Estimated by a model fitted to DFT

When interstitial Cu in charge state +2 in bixbyite Y2O3 is calculated with ML-HSE06, the migration barrier is 1.34 eV.
When Ca hopping via vacancies in GaSb [F-43m] (zinc-blende, on Ga's site, paired with a vacancy of Ga, charge +2) is calculated with surrogate r2SCAN, the activation energy for migration is 1.79 eV.